Task: estimate the ML-r2SCAN+rVV10 result for HfGeTe4 [Cmc21].
Answer: shear modulus of elasticity 19.9 GPa

Task: estimate the ML-r2SCAN result for Al47YSi16 [I4/mmm].
Answer: shear modulus of elasticity 25.7 GPa

Task: estimate the ML-r2SCAN result for Li2NH3Te [C2/m].
Answer: shear modulus of elasticity 7.8 GPa

Task: estimate the ML-r2SCAN result for Zr2TiPd4As4 [Pm].
Answer: shear modulus of elasticity 55 GPa